- Ga2AuNa3 in P4/mmm: ML-r2SCAN meta-GGA absorption cross section per unit volume of a small sphere in water from 400 to 700 nm 29.4 μm²/μm³
- K3TlFeCl6 in C2/c: ML-r2SCAN+U+rVV10 shifted to the HSE06 gap real part of the complex refractive index at 589 nm 1.76